{"formula": "AlV3O9", "sg": "#15", "case": "Mg_{Al}", "xc": "ML-DFT-HSE06", "remark": "further charges may be stable", "(+1/0) CTL above the VBM [eV]": 0.56}
{"formula": "AgZn2GaO4", "sg": "#121", "case": "Mg_{Ga}", "xc": "ML-DFT-HSE06", "remark": "further charges may be stable", "(+1/0) CTL above the VBM [eV]": 0.02}
{"formula": "Sr4SbAsO", "sg": "#107", "case": "Mo_{As}", "xc": "ML-DD-RSH-CAM", "remark": "further charges may be stable", "(+1/0) CTL above the VBM [eV]": 0.82}
{"formula": "CdScAsO", "sg": "#160", "case": "V_{As}", "xc": "ML-r²SCAN+rVV10 with HSE06 band edges", "remark": "further charges may be stable", "(+1/0) CTL above the VBM [eV]": 0.51}
{"formula": "CoSn3F3", "sg": "#204", "case": "H_{i}", "xc": "ML-r²SCAN+rVV10 with HSE06 band edges", "remark": "further charges may be stable", "(+1/0) CTL above the VBM [eV]": 1.12}
{"formula": "Ba2GaGeN", "sg": "#11", "case": "Pr_{Ba}", "xc": "ML-r²SCAN+rVV10 with HSE06 band edges", "remark": "further charges may be stable; 4f levels left out", "(+1/0) CTL above the VBM [eV]": 0.34}
{"formula": "Mg2C", "sg": "Fm-3m", "case": "interstitial C", "xc": "ML-DFT-HSE06", "remark": "further charges may be stable", "(+1/0) CTL above the VBM [eV]": 1.11}
{"formula": "ordered ZnSe0.2S0.8", "sg": "#119", "case": "Fe_{Zn}", "xc": "ML-DFT-HSE06", "remark": "further charges may be stable", "(+1/0) CTL above the VBM [eV]": 0.55}
{"formula": "Mg2Ta2O7", "sg": "P-1", "case": "Li on Mg's site", "xc": "ML-r²SCAN with HSE06 band edges", "remark": "further charges may be stable", "(+1/0) CTL above the VBM [eV]": 0.90}
{"formula": "BaS", "sg": "#225", "case": "S_{i}", "xc": "ML-DFT-HSE06", "remark": "further charges may be stable", "(+1/0) CTL above the VBM [eV]": 0.34}
{"formula": "Ba2Ge5H15C18N23", "sg": "#2", "case": "V_{N}", "xc": "ML-r²SCAN with HSE06 band edges", "remark": "further charges may be stable", "(+1/0) CTL above the VBM [eV]": 2.67}
{"formula": "SrGaAsTe", "sg": "#36", "case": "V_{As}", "xc": "ML-r²SCAN with HSE06 band edges", "remark": "further charges may be stable", "(+1/0) CTL above the VBM [eV]": 0.65}
{"formula": "Tl2GaSbSe4", "sg": "I-4", "case": "Se on Ga's site", "xc": "ML-DFT-HSE06", "remark": "further charges may be stable", "(+1/0) CTL above the VBM [eV]": 0.35}
{"formula": "Cu2SiTe2S", "sg": "#36", "case": "P_{Si}", "xc": "ML-DD-RSH-CAM", "remark": "further charges may be stable", "(+1/0) CTL above the VBM [eV]": 0.24}
{"formula": "ordered Sc0.4Ga0.6N", "sg": "#194", "case": "Sc_{i}", "xc": "ML-r²SCAN with HSE06 band edges", "remark": "further charges may be stable", "(+1/0) CTL above the VBM [eV]": 2.14}
{"formula": "ZnSiAs2", "sg": "#122", "case": "As_{Si}", "xc": "ML-DFT-HSE06", "remark": "further charges may be stable", "(+1/0) CTL above the VBM [eV]": 1.11}
{"formula": "AgAlPt2O6", "sg": "#15", "case": "V_{Pt}", "xc": "ML-r²SCAN with HSE06 band edges", "remark": "further charges may be stable", "(+1/0) CTL above the VBM [eV]": 0.37}
{"formula": "Hg3In2Te6", "sg": "#5", "case": "Hg_{Te}", "xc": "ML-DFT-HSE06", "remark": "further charges may be stable", "(+1/0) CTL above the VBM [eV]": 0.67}
{"formula": "In6TeO12", "sg": "#148", "case": "Mn_{In}", "xc": "ML-r²SCAN with HSE06 band edges", "remark": "further charges may be stable", "(+1/0) CTL above the VBM [eV]": 1.74}
{"formula": "AgAlO2", "sg": "Pna21", "case": "Cl on O's site", "xc": "ML-DFT-HSE06", "remark": "further charges may be stable", "(+1/0) CTL above the VBM [eV]": 2.35}
{"formula": "Na3SbS4", "sg": "#217", "case": "S_{Na}", "xc": "ML-DFT-HSE06", "remark": "further charges may be stable", "(+1/0) CTL above the VBM [eV]": 1.30}
{"formula": "K2Li2SnTe4", "sg": "#42", "case": "V_{Te}", "xc": "ML-DFT-HSE06", "remark": "further charges may be stable", "(+1/0) CTL above the VBM [eV]": 0.36}
{"formula": "AgVO3", "sg": "#8", "case": "Ba_{Ag}", "xc": "ML-DFT-HSE06", "remark": "further charges may be stable", "(+1/0) CTL above the VBM [eV]": 2.09}
{"formula": "VH6NO8", "sg": "P-1", "case": "H vacancy", "xc": "ML-DFT-HSE06", "remark": "further charges may be stable", "(+1/0) CTL above the VBM [eV]": 1.50}
{"formula": "Ca2V2O7", "sg": "#14", "case": "vanadium-on-calcium antisite defect", "xc": "ML-DFT-HSE06", "remark": "further charges may be stable", "(+1/0) CTL above the VBM [eV]": 3.39}
{"formula": "RbSi2P3", "sg": "#15", "case": "V_{P}", "xc": "ML-DD-RSH-CAM", "remark": "further charges may be stable", "(+1/0) CTL above the VBM [eV]": 1.11}
{"formula": "Rb3BO3", "sg": "#87", "case": "F_{O}", "xc": "ML-r²SCAN+rVV10 with HSE06 band edges", "remark": "further charges may be stable", "(+1/0) CTL above the VBM [eV]": 3.71}
{"formula": "Si3N4", "sg": "P31c", "case": "O on N's site", "xc": "ML-DD-RSH-CAM", "remark": "further charges may be stable", "(+1/0) CTL above the VBM [eV]": 4.86}
{"formula": "MgZn2CrN4", "sg": "#121", "case": "In_{Zn}", "xc": "ML-DFT-HSE06", "remark": "further charges may be stable", "(+1/0) CTL above the VBM [eV]": 2.10}
{"formula": "AlN", "sg": "#186", "case": "Ti_{Al}", "xc": "ML-r²SCAN with HSE06 band edges", "remark": "further charges may be stable", "(+1/0) CTL above the VBM [eV]": 3.82}
{"formula": "Cd4TeSe2S", "sg": "#121", "case": "W_{Cd}", "xc": "ML-DFT-HSE06", "remark": "further charges may be stable", "(+1/0) CTL above the VBM [eV]": 1.39}
{"formula": "RbDyS2", "sg": "#166", "case": "Zr_{Dy}", "xc": "ML-r²SCAN+rVV10 with HSE06 band edges", "remark": "further charges may be stable; 4f levels left out", "(+1/0) CTL above the VBM [eV]": 2.55}